# Estimates from a network trained on simulations (not simulated directly)

ML-r2SCAN gives BaAgS2Si in Imm2 a lowest of the three principal unscreened plasma energies of 1.14 eV.